Task: estimate the ML-r²SCAN+rVV10 shifted to the HSE06 gap result for Mg5CaCl12 (space group #12).
Answer: index of refraction at 589 nm 1.71

Task: estimate the ML-r²SCAN shifted to the HSE06 gap+SOC result for RhTe6Br3 (space group #167).
Answer: index of refraction at 589 nm 4.37

Q: What does ML-r²SCAN+rVV10 shifted to the HSE06 gap give for LiPH2S2 (space group #12)?
A: The index of refraction at 589 nm is 2.03.

Q: What does ML-r²SCAN+rVV10 shifted to the HSE06 gap give for CdK2Br3F (space group #1)?
A: The index of refraction at 589 nm is 1.74.

Task: estimate the ML-r²SCAN shifted to the HSE06 gap result for SnMgLi2S4 (space group #31).
Answer: index of refraction at 589 nm 2.16

Q: What does ML-r²SCAN shifted to the HSE06 gap give for HgSbO5H4 (space group #2)?
A: The index of refraction at 589 nm is 1.86.

Task: estimate the ML-r²SCAN shifted to the HSE06 gap result for IrAm2O6 (space group #14).
Answer: index of refraction at 589 nm 3.61

Task: estimate the ML-r²SCAN+rVV10 shifted to the HSE06 gap result for Ba11InSb9 (space group Iba2).
Answer: index of refraction at 589 nm 4.14